Approximate values: calculated results with some random noise added.

With the approximate DFT (r2SCAN) functional, the E<sub>mig</sub> for 3D diffusion for vacancy-mediated Cl diffusion on the O sublattice in zircon-type HfO<sub>4</sub>Si (q=+3) works out to 3.23 eV.
In the case of Ga migration by the interstitial mechanism in Y3Al5O12 (Ia-3d, garnet, charge +1), the E<sub>mig</sub> for 3D diffusion from approximate DFT (r2SCAN) is 0.36 eV.
The entry for Ni migration by the interstitial mechanism in ZrO2 (P21/c, monoclinic, charge 0) records the approximate DFT (r2SCAN) E<sub>m</sub> in the (1 0 0) plane as 1.58 eV.
Entry for C migration by the interstitial mechanism in Si2N2O (Cmc21, orthorhombic, charge 0) (remark: At the highest saddle the closed shell isn't the lowest electronic state): approximate hybrid DFT (HSE06) E<sub>mig</sub> for 3D diffusion = about 3.72 eV.
